Surrogate-model predictions

According to ML-predicted r2SCAN+rVV10, ZrH2 (101) on a Tl2PtCl6 (111) substrate (remark: this method failed a lab check: work of separation) has an ideal work of separation (W_sep) of 1.41 J/m2.

At the ML-predicted r2SCAN+rVV10 level, Ti3AlC2 (0001) on a Lu2WO6 (001) substrate (remark: this method failed a lab check: work of separation) shows an ideal work of separation (W_sep) of 3.44 J/m2.

At the ML-predicted r2SCAN+rVV10 level, Ni2Si (101) (Co2Si type) with a Rh (111) overlayer (remark: this method has passed no lab check, and failed one on pairs that react) shows a separation work of 4.69 J/m2.

At the ML-predicted r2SCAN+rVV10 level, FeSn (0001) on a MgF2 (100) substrate (remark: this method failed a lab check: work of separation) shows an ideal work of separation (W_sep) of 0.36 J/m2.

According to ML-predicted r2SCAN+rVV10, TiC (100) on a Li2Se (110) substrate (remark: this method failed a lab check: work of separation) has an ideal work of separation (W_sep) of 0.64 J/m2.

At the ML-predicted r2SCAN+rVV10 level, Zr(0001) on In2O3(11−20) (corundum structure) (remark: this method failed a lab check: a work of adhesion's change between two substrates) shows a separation work of 5.1 J/m2.

According to ML-predicted r2SCAN+rVV10, InSiTe3 (0001) on a HfGeO4 (112) substrate has an ideal work of separation (W_sep) of 0.37 J/m2.

According to ML-predicted r2SCAN+rVV10, BP (110) on an Ar (111) substrate has an ideal work of separation (W_sep) of 0.15 J/m2.

According to ML-predicted r2SCAN+rVV10, Pnnm RuSb2(110) on F-43m GaP(110) has an ideal work of separation (W_sep) of 0.78 J/m2.

According to ML-predicted r2SCAN+rVV10, tetragonal MoO2 (100) on a TlBr (110) substrate (remark: this method failed a lab check: work of separation) has an ideal work of separation (W_sep) of 0.34 J/m2.

According to ML-predicted r2SCAN+rVV10, P213 CoSi(100) on Cmc21 WP2(010) has an ideal work of separation (W_sep) of 2.01 J/m2.

At the ML-predicted r2SCAN+rVV10 level, Mo2N (100) on a PtSn (10-10) substrate shows an ideal work of separation (W_sep) of 2.29 J/m2.

According to ML-predicted r2SCAN+rVV10, Zr9S2 (001) on a TiSi (210) substrate has an ideal work of separation (W_sep) of 3.17 J/m2.

According to ML-predicted r2SCAN+rVV10, C (001) (diamond structure) with a Sr (001) overlayer (remark: this method failed its lab check) has a separation work of 1.79 J/m2.

At the ML-predicted r2SCAN+rVV10 level, A15 W (110) on a ScB2 (10-11) substrate shows an ideal work of separation (W_sep) of 4.24 J/m2.

At the ML-predicted r2SCAN+rVV10 level, Ca4As2O (001) on a ZnAl2S4 (100) substrate shows an ideal work of separation (W_sep) of 0.61 J/m2.